Machine-learning estimates, not calculations

[ML-estimated hybrid DFT (HSE06)] 4H-SiC in P6_3mc, complex formed by an aluminum dopant on a silicon site and a nitrogen dopant on a silicon site: association energy (Al_Si (q = -1) + N_Si (q = -1) → (Al_Si–N_Si) (q = -2), positive if bound) = -0.11 eV
[ML-predicted hybrid DFT (HSE06)] tetragonal SrTiO3 in I4/mcm, K on Sr's site next to Mn on Ti's site: association energy (neutral defects, positive if bound) = 0.46 eV
[ML-estimated hybrid DFT (HSE06)] ordered Hf0.5Zr0.5O2 in Pc, complex formed by a germanium dopant on a hafnium site and a scandium dopant on a zirconium site, ordered arrangement of the alloy atoms (remark: shallow levels aren't counted): (0/+1) level relative to the valence band maximum = 0.63 eV
[surrogate DFT (r2SCAN)] SnO2 in P42/mnm, Ba migration by the vacancy mechanism, rutile, on Sn's site, paired with a vacancy of Sn, charge -6: migration barrier = 2.94 eV
[ML-estimated DFT (r2SCAN)] MgO, diffusion of the Te_O-V_O complex, singly positive: migration barrier = 4.42 eV
[estimated hybrid DFT (HSE06)] α-Al2O3 in R-3c, complex formed by an arsenic dopant on an aluminum site and interstitial manganese (remark: shallow levels aren't counted): (−3/−2) level relative to the valence band maximum = 7.52 eV
[ML-predicted hybrid DFT (HSE06)] AlN, complex formed by a tin dopant on an aluminum site and a titanium dopant on an aluminum site: association energy (neutral defects, positive if bound) = 0.66 eV
[ML-predicted hybrid DFT (HSE06)] monoclinic HfO2, complex formed by interstitial hydrogen and interstitial lithium: association energy (H_i (q = +1) + Li_i (q = +1) → (H_i–Li_i) (q = +2), positive if bound) = -0.09 eV
[ML-predicted hybrid DFT (HSE06)] wurtzite BeO in P63mc, Sc on Be's site next to Si on Be's site: association energy (Sc_Be (q = +1) + Si_Be (q = 0) → (Sc_Be–Si_Be) (q = +1), positive if bound) = 0.83 eV
[ML-hybrid DFT (HSE06)] GaN, complex formed by a fluorine dopant on a nitrogen site and interstitial beryllium (remark: shallow levels aren't counted): (+2/+4) level relative to the valence band maximum = 1.43 eV
[ML-predicted hybrid DFT (HSE06)] cubic diamond (C), complex formed by a substitutional boron impurity and interstitial sodium: association energy (neutral defects, positive if bound) = 6.55 eV
[estimated hybrid DFT (HSE06)] diamond cubic Si in Fd-3m, F on Si's site next to interstitial Li: association energy (Fermi energy at the valence band edge, positive if bound) = -0.08 eV